* Mg3Ti2Si(001) surface [Pmma]: ML-PBEsol work function φ 3.61 eV